Estimated by a model fitted to DFT

Formula & Functional & Remark & Work of separation [J/m²] \\
\hline
rhombohedral TlBiS2(10-14)/cubic NaBr(100) & estimated r2SCAN+rVV10 & - & 0.51 \\
L12 HfIr3(111)/rhombohedral PdCoO2(0001) & estimated r2SCAN+rVV10 & - & 5.5 \\
CrB-type NiB(010)/fcc Cu(110) & estimated r2SCAN+rVV10 & - & 2.99 \\
P21/c Co2Al9(001) on Pnnm FeAs2(101) & estimated r2SCAN+rVV10 & this method failed a lab check: work of separation & 2.81 \\
P6/mmm ZrB2(0001) on Pnma MoGe2(001) & estimated r2SCAN+rVV10 & - & 4 \\
C2/m CoGe(110) on Fm-3m CaO(100) & estimated r2SCAN+rVV10 & this method failed a lab check: work of separation & 0.84 \\
hexagonal NbSe2(0001)/orthorhombic Ta5B6(111) & estimated r2SCAN+rVV10 & - & 1.67 \\
rutile RuO2(101)/monoclinic Al2O3(100) & estimated r2SCAN+rVV10 & this method failed a lab check: work of separation & 1.13 \\
I-42d AgGaS2(101) on F-43m NbRuSb(110) & estimated r2SCAN+rVV10 & - & 1.71 \\
tetragonal BaCu2O2(100)/rhombohedral La4Ti3O12(0001) & estimated r2SCAN+rVV10 & - & 1.33 \\
orthorhombic SrSn(010)/monoclinic MgMoO4(110) & estimated r2SCAN+rVV10 & this method failed a lab check: work of separation & 0.57 \\
I4/mcm Hf2Si(211) on Fm-3m Th(111) & estimated r2SCAN+rVV10 & - & 2.75 \\
I4/mmm Pt2Si(100) on F-43m BeTe(110) & estimated r2SCAN+rVV10 & this method failed a lab check: work of separation & 1.13 \\
fcc Au(110)/orthorhombic BaTiO3(100) & estimated r2SCAN+rVV10 & this method failed a lab check: work of separation & 1.05 \\
1T'-MoTe2(001)/orthorhombic Mo2C(101) & estimated r2SCAN+rVV10 & - & 1.85 \\
cubic Rb2Se(111)/cubic GaAs(110) & estimated r2SCAN+rVV10 & - & 0.23 \\
P63mc MoN(10-11) on I4/mcm Mo2B(101) & estimated r2SCAN+rVV10 & - & 4.9 \\
P63/mmc Mg(10-10) on P6/mmm LaGa2(10-11) & estimated r2SCAN+rVV10 & - & 1.5 \\
P63/mmc Ti2AlC(0001) on Fd-3m LaRh2(111) & estimated r2SCAN+rVV10 & - & 3.22 \\
tetragonal V3B2(100)/hexagonal Sm(0001) & estimated r2SCAN+rVV10 & - & 3.45 \\
orthorhombic Co2Si(101)/tetragonal AgAlSe2(110) & estimated r2SCAN+rVV10 & this method failed a lab check: work of separation & 2 \\
Pm-3m Sr3SnO(100) on Pnma Cs2S(100) & estimated r2SCAN+rVV10 & this method failed a lab check: work of separation & 0.48 \\
tetragonal ScVO4(101)/thortveitite-type In2Si2O7(010) & estimated r2SCAN+rVV10 & - & 1.4 \\
tetragonal K2HgO2(001)/orthorhombic YCuS2(100) & estimated r2SCAN+rVV10 & - & 0.34 \\